## α-NdB3O6(10-1) deposited on tetragonal InGaP2(001) [zincblende (100)]
ML-r2SCAN+rVV10 results
remark: this method failed a lab check
work of separation: 0.53 J/m²